Estimated by a model fitted to DFT

Task: estimate the ML-predicted r2SCAN+rVV10 result for the interface between TiAl(101) and IrO2(101) (remark: this method has passed no lab check, and failed one on pairs that react).
Answer: interface separation energy 5.21 J m⁻²

Task: estimate the ML-predicted r2SCAN+rVV10 result for the R-3m Ti8C5(0001)/R-3m RbDyO2(0001) interface (remark: this method failed a lab check: work of separation).
Answer: work of separation per unit area 0.47 J m⁻²

Q: What does ML-predicted r2SCAN+rVV10 give for the P-3m1 SiTe2(0001)/Fm-3m KCl(100) interface (remark: this method failed a lab check: work of separation)?
A: The work of separation per unit area is 0.18 J m⁻².

Q: What does ML-predicted r2SCAN+rVV10 give for the F-43m ZnTe(110)/Fm-3m NaBr(100) interface?
A: The work of separation per unit area is 0.23 J m⁻².